Machine-learning estimates, not calculations

ML-HSE06 run on wurtzite GaN, nearest-neighbor pair of an extra, interstitial fluorine atom and a vacant nitrogen site finished: neutral-state association energy = 4.13 eV
ML-estimated HSE06 run on 4H-SiC, magnesium on the silicon site paired with a palladium atom occupying a silicon site finished: complex binding energy with E_F at mid-gap = -0.2 eV
estimated HSE06 run on tetragonal SrTiO3, F_O-Li_i pair finished: binding energy with pair and constituents neutral = -0.13 eV
ML-estimated HSE06 run on baddeleyite (ZrO2), 1NN complex of Te occupying one O site with P on the O sublattice finished: binding energy associated with P_O(+1) + Te_O(0) → P_O–Te_O(+1) = 1.67 eV
ML-predicted HSE06 run on InGaZnO4 [P2/m], Sn on the Ga site paired with a Zn atom at an interstitial site, an ordered alloy finished: equilibrium binding energy at the valence band's top = -1.14 eV
ML-estimated HSE06 run on bixbyite In2O3, substitutional lanthanum on the indium sublattice next to a Zr_In substitution finished: E_B (neutral) = 0.12 eV
ML-predicted HSE06 run on ZB InP, 1NN complex of an interstitial Cl atom with Sn on the In sublattice finished: binding energy evaluated at mid-gap = 0.14 eV
ML-HSE06 run on w-AlN, nearest-neighbour pair of the Cr_i defect and Y occupying one Al site finished: Fermi-level-dependent binding energy at the valence band's top = 0.2 eV
ML-predicted HSE06 run on c-Si, complex of a Cr_i interstitial and an extra, interstitial sodium atom finished: fixed-charge binding energy (q = +1) = 0.3 eV
estimated HSE06 run on diamond-cubic Ge [Fd-3m], carbon on the germanium site paired with tellurium on the germanium site finished: binding energy (positive if they attract) (C_Ge(0) + Te_Ge(+2) → C_Ge–Te_Ge(+2)) = -0.21 eV
ML-predicted HSE06 run on α-quartz SiO2, C on O's site next to a vacancy of Si finished: binding energy (positive if they attract) (C_O(+2) + v_Si(0) → C_O–v_Si(+2)) = 10.2 eV
estimated HSE06 run on HfSiO4 [I41/amd], nearest-neighbour configuration of Zn occupying one Si site and Ga occupying one Si site finished: fixed-charge binding energy for Ga_Si(0) + Zn_Si(+1) → Ga_Si–Zn_Si(+1) = 0.5 eV
ML-HSE06 run on zinc-blende BAs, 1NN complex of Mg occupying one B site with Si substituting for As finished: complex binding energy for total charge -1 = -0.12 eV
ML-estimated HSE06 run on m-HfO2, complex of Zr occupying one Hf site and B occupying one Hf site at nearest-neighbour separation finished: binding energy (positive if they attract) (between neutral defects) = 0.05 eV
ML-predicted HSE06 run on wurtzite ZnO, Y occupying one Zn site and the H_i defect on neighbouring sites finished: binding energy (positive if they attract) (Y_Zn(+1) + H_i(+1) → Y_Zn–H_i(+2)) = -0.4 eV
ML-estimated HSE06 run on alpha-SnO, Ge_Sn-In_Sn pair finished: binding energy for Ge_Sn(0) + In_Sn(-1) → Ge_Sn–In_Sn(-1) = 0.01 eV
estimated HSE06 run on β-Ga2O3, In on Ga's site next to interstitial Be finished: binding energy, neutral complex from neutral partners = 0.19 eV
estimated HSE06 run on tungstenite (WS2) [P63/mmc], nearest-neighbour pair of the Cu_i defect and the Mo_W substitutional defect finished: energy lowering upon pairing, Mo_W(0) + Cu_i(-1) → Mo_W–Cu_i(-1) = 0.01 eV
estimated HSE06 run on cubic Sc2O3, Nb_Sc-Co_i complex finished: binding energy of the complex formed via Nb_Sc(-1) + Co_i(-1) → Nb_Sc–Co_i(-2) = 0.81 eV
surrogate HSE06 run on cubic GaP, nearest-neighbour pair of the Ca_Ga substitutional defect and one F atom in place of a host P atom finished: association energy for Ca_Ga(-1) + F_P(+2) → Ca_Ga–F_P(+1) = 1.94 eV
surrogate HSE06 run on In0.5Ga0.5As, with In and Ga in alternate (001) planes (the real alloy is mostly random), nearest-neighbour pair of the La-on-In substitution and the W-on-Ga substitution finished: complex binding energy with E_F at mid-gap = 0.07 eV
estimated HSE06 run on h-BN [P63/mmc], Ba on the B sublattice immediately neighbouring Cl at an interstitial site finished: charge-conserving binding energy for Ba_B(-1) + Cl_i(+1) → Ba_B–Cl_i(0) = 2.6 eV
ML-estimated HSE06 run on zinc-blende GaAs, Cu on Ga's site next to Nb on Ga's site finished: binding energy (positive if they attract) (Cu_Ga(-1) + Nb_Ga(+1) → Cu_Ga–Nb_Ga(0)) = 1 eV
surrogate HSE06 run on bixbyite Y2O3, first-neighbour pair formed by one Se atom in place of a host O atom and C occupying one O site finished: binding energy for all-neutral constituents = 1.25 eV
surrogate HSE06 run on quartz-type GeO2, S atom occupying an O site next to a vacancy on the Ge site finished: binding energy for all-neutral constituents = 4.75 eV
surrogate HSE06 run on alpha-Al2O3, Ni_Al substitution paired with Zn at an Al site finished: reaction energy gain for Ni_Al(-1) + Zn_Al(-1) → Ni_Al–Zn_Al(-2) = -0.35 eV
ML-HSE06 run on hexagonal La2O3, nearest-neighbor pair of a Li atom occupying a La site and substitutional B on the La sublattice finished: pair binding energy at total charge -4 = -0.02 eV
ML-predicted HSE06 run on β-Si3N4 [P63/m], nearest-neighbour pair of substitutional Sn on the Si site and the Sc_Si substitutional defect finished: binding energy (positive if they attract) (Sc_Si(0) + Sn_Si(0) → Sc_Si–Sn_Si(0)) = 0.05 eV
ML-HSE06 run on rhombohedral LaAlO3, Ti on Al's site next to interstitial C finished: defect-pair binding energy for Ti_Al(0) + C_i(-2) → Ti_Al–C_i(-2) = 0.65 eV
ML-predicted HSE06 run on zinc-blende GaSb, S_Sb-V_Sb pair finished: binding energy of the +2 complex = 0.11 eV